formula  symmetry  theory  result
Hf3GeN  Cmcm, no. 63  ML-DFT (r2SCAN)  Debye temperature from the mean phonon frequency 416 K
RbVO2N2H4  P43212, no. 96  ML-DFT (r2SCAN)  maximum e31,f 0.048 C/m2